According to ML-r2SCAN+rVV10, NbCo2Te2 (2L) (remark: this method failed a lab check) has an interlayer separation energy of 0.379 J/m2.
At the ML-r2SCAN+rVV10 level, Cr3Se4 (2L) (remark: this method failed a lab check) shows an interlayer separation energy of 0.368 J/m2.
At the ML-r2SCAN+rVV10 level, GeSeS (2L) (remark: this method failed a lab check) shows an interlayer separation energy of 0.246 J/m2.
At the ML-r2SCAN+rVV10 level, bilayer NbPdTe5 (remark: this method failed a lab check) shows an interlayer separation energy of 0.357 J/m2.
According to ML-r2SCAN+rVV10, bilayer Nb2PdSe7 (remark: this method failed a lab check) has an interlayer separation energy of 0.350 J/m2.
According to ML-r2SCAN+rVV10, bilayer TiBr3 (group 151) (remark: this method failed a lab check) has an interlayer separation energy of 0.191 J/m2.
At the ML-r2SCAN+rVV10 level, PdSO3 (2L) (remark: this method failed a lab check) shows an interlayer separation energy of 0.309 J/m2.
At the ML-r2SCAN+rVV10 level, SrBi2O4 (2L) (remark: this method failed a lab check) shows an interlayer separation energy of 0.353 J/m2.
At the ML-r2SCAN+rVV10 level, Hg3AsSe4I (2L) (remark: this method failed a lab check) shows an interlayer separation energy of 0.314 J/m2.
According to ML-r2SCAN+rVV10, bilayer TaRhTe4 (remark: this method failed a lab check) has an interlayer separation energy of 0.356 J/m2.
According to ML-r2SCAN+rVV10, LuInP2Se6 (2L) (remark: this method failed a lab check) has an interlayer separation energy of 0.255 J/m2.
According to ML-r2SCAN+rVV10, bilayer CrAg2Se4 (remark: this method failed a lab check) has an interlayer separation energy of 0.347 J/m2.
According to ML-r2SCAN+rVV10, TlSiTe3 (2L) (remark: this method failed a lab check) has an interlayer separation energy of 0.307 J/m2.
According to ML-r2SCAN+rVV10, bilayer VTe2 (remark: this method failed a lab check) has an interlayer separation energy of 0.361 J/m2.
According to ML-r2SCAN+rVV10, bilayer Mg2FeO3Br (remark: this method failed a lab check) has an interlayer separation energy of 0.297 J/m2.
At the ML-r2SCAN+rVV10 level, CdPSe3 (2L) (remark: this method failed a lab check) shows an interlayer separation energy of 0.249 J/m2.